# Estimates from a network trained on simulations for materials that may not exist (not simulated directly)

- Au<sub>14</sub>In<sub>2</sub>ZnSr<sub>5</sub> (C2, no. 5), (001)-oriented surface: ML-r2SCAN meta-GGA electron work function 3.67 eV